Estimates, from a fitted model

For each compound: ML-estimated band gap [electron-volts]; ML-estimated formation enthalpy [eV/atom]; ML-estimated bulk modulus [GPa]; ML-estimated shear modulus G [gigapascals]
KCdIn2P3O12 | 4.2, -2.35, 74, 38.3
Ba3Fe2Se6 | 0.73, -1.48, 36, 17.0
Sr2La6H4O13 | 5.0, -3.06, 90, 42.5
C4H2AsO | 2.6, -0.01, 11, 7.0
Ba0.6Sr0.4S (Fm-3m) | 3.9, -2.41, 49, 28.4
KCd3.84Zn0.16Al5Se12 | 2.7, -0.98, 34, 16.7
Cd0.26Zn0.74Se | 2.3, -0.82, 61, 24.0
AgHg2InTe4 | 0.19, -0.23, 38, 14.7
Sr3Fe2Br0.5Cl1.5O5 (I4/mmm) | 2.2, -2.55, 80, 38.8
Cu1.8Zn0.2O | 2.1, -0.65, 110, 16.2
OsAs0.06Sb1.94 | 0.29, -0.08, 130, 90
Tl2PdCl6 | 1.8, -0.85, 18, 7.6
EuPt3S4 (Pm-3) | 0.8, -0.91, 120, 38.2
Sn2SbS1.7Se0.3I3 | 1.6, -0.40, 20, 10.1
CaAgB3S6 (Cc) | 2.9, -0.79, 37, 16.3
Ag0.27Pb0.73Se | 0.28, -0.40, 47, 19.1
La3CoInSe7 | 1.2, -1.61, 51, 23.3
BaNaSe3Y | 2.9, -2.05, 40, 23.6
K10Zn3.98Fe0.02Ge4S17 | 3.1, -1.14, 25, 12.0
Sc0.1In0.9AgW2O8 | 3.1, -1.94, 120, 39.4
TlBeSb0.94As0.06S3 | 2.1, -0.60, 26, 12.4
Be6P7 | 1.4, -0.41, 100, 82
Ba0.8Eu0.2Sm2S4 | 2.3, -2.40, 64, 33.4
InH6C2Se0.3Te0.7Br3 | 2.3, -0.29, 10, 4.98
Al0.06In0.94S | 1.9, -0.72, 36, 19.6
Si0.15Ge0.85S2 | 3.4, -0.51, 24, 15.6
LiFe2SbO5 | 1.8, -1.77, 140, 62
Ba0.29Sr1.71ZnWO6 | 3.6, -2.72, 140, 57
Ag2CdIn2Se5 | 1.3, -0.50, 45, 14.0
Na0.87Co0.13O2 | 2.1, -1.06, 38, 16.9
PSI | 2.3, -0.18, 13, 8.7
Ca0.4Ba0.6O | 4.9, -3.03, 90, 47.5